Within ML-r2SCAN+rVV10, a two-layer CrSiTe3 slab (remark: this method failed a lab check) is found to have a work of separation of 0.274 J/m².